# Properties predicted by machine learning for materials that may not exist

Compound, Symmetry, Case, Theory, Remark, Result
ordered CsIn₁.₅Ga₄.₅SiTe₈, P1̄, tellurium vacancy (VTe), ML-HSE06 hybrid DFT, further charges may be stable, (1+/0) defect level above the top of the valence band 0.44 eV
"cubic ZnSe(110) on monoclinic Ba₃P₁₄(010), fit 3", -, -, ML-r²SCAN+rVV10 with HSE06 band edges, -, valence band lineup (ZnSe measured from Ba₃P₁₄) 0.12 eV
GaSb2F, I4/mmm, -, ML-r2SCAN meta-GGA, -, bulk modulus B 37.3 GPa
AlSb(110)/NiGa interface, -, -, ML-r2SCAN meta-GGA, -, specific interface energy γi 0.75 J m⁻²
orthorhombic PtO₂(110) on hexagonal ZnO(0001)A, -, -, ML-r²SCAN+rVV10 with HSE06 band edges, -, valence band lineup (PtO₂ measured from ZnO) 0.19 eV
FeZnP₂O₇, P2₁/c, -, ML-HSE06 hybrid DFT, -, optical permittivity ε_opt 2.90
Au₄Bi₄SO₇, R3̄, interstitial hydrogen atom (Hᵢ), ML-HSE06 hybrid DFT, further charges may be stable, (1+/0) defect level above the top of the valence band 1.72 eV
Ca₂PO₃N, Pnma, -, ML-r²SCAN+rVV10, without LO-TO splitting, highest phonon wavenumber at q = 0 (without LO–TO splitting) 1136 cm^-1
FePb7, I4/mmm, (114) surface, ML-RPBE, -, E_ads of CO (RPBE) -0.89 eV
Fm-3m CsH(100) on R-3m Sb2Te3(0001), -, -, ML-r²SCAN+rVV10 with HSE06 band edges, -, valence band lineup (CsH measured from Sb₂Te₃) 0.21 eV
"β-AlGaO₃/β-(Al₀.₇₅Ga₀.₂₅)₂O₃ heterojunction, coherently strained to (2̄01)-oriented β-Sc₂O₃", -, -, an ML model of a dielectric-dependent hybrid+SOC, this method failed a lab check, valence band lineup (β-AlGaO₃ measured from β-Al₁.₅Ga₀.₅O₃) 0.18 eV
Pm-3m KZnF3(100) on Im-3m Ta(110), -, -, ML-r²SCAN+rVV10, this method failed a lab check, W_sep 1.96 J m⁻²